ML estimates for known or invented materials (not simulated directly):

Hg2CdSnSe2S2 [No. 7], mercury vacancy (V_Hg)
functional: ML-r²SCAN+rVV10 with HSE06 band edges
remark: further charges may be stable
transition level above valence band (0/-1): 0.23 eV